Estimated by a model fitted to DFT

Q: What does ML-estimated HSE06 hybrid DFT give for a vacancy–Ba defect pair (Vac_As–Ba_Ga) in zinc-blende gallium(III) arsenide (remark: shallow levels aren't counted)?
A: The (0/2−) level relative to the valence band maximum is 1.12 eV.

Q: What does estimated HSE06 hybrid DFT give for a Sb–As defect pair (Sb_Ga–As_Ga) in cubic gallium(III) phosphide?
A: The binding energy of the complex (Fermi level in the middle of the gap, isolated defects minus complex) is 0.24 eV.

Q: What does surrogate HSE06 hybrid DFT give for Si_i diffusion in corundum aluminum oxide in No. 167 (q=-2)?
A: The migration barrier is 2.15 eV.

Task: estimate the ML-predicted HSE06 hybrid DFT result for a F–Ba defect pair (F_C–Ba_Si) in 4H-silicon carbide.
Answer: binding energy of the complex ((Ba_Si-F_C)^{•••} from Ba_Si^{×} + F_C^{•••}, isolated defects minus complex) 2.97 eV

Q: What does surrogate HSE06 hybrid DFT give for Zn on Si's site next to interstitial O in β-Si3N4 in P63/m?
A: The binding energy of the complex (neutral pair from neutral constituents, isolated defects minus complex) is 0.91 eV.

Q: What does surrogate HSE06 hybrid DFT give for Se on O's site next to W on Zr's site in monoclinic ZrO2 in P21/c (remark: shallow levels aren't counted)?
A: The (0/−) level relative to the valence band maximum is 4.57 eV.

Q: What does surrogate HSE06 hybrid DFT give for Na on In's site next to interstitial H in zinc-blende InP in F-43m?
A: The binding energy of the complex (neutral pair from neutral constituents, isolated defects minus complex) is 2.27 eV.

Q: What does estimated HSE06 hybrid DFT give for a Ta–Na defect pair (Ta_Hf–Na_Hf) in o-hafnia in No. 29?
A: The binding energy of the complex ((Na_Hf-Ta_Hf)^{••} from Na_Hf^{•} + Ta_Hf^{•}, isolated defects minus complex) is 0.16 eV.